Surrogate-model predictions

Li migration by the vacancy mechanism in SiC (P63mc) (4H, on Si's site, paired with a vacancy of Si, charge +1) was studied in ML-estimated HSE, where its migration barrier equals 4.62 eV.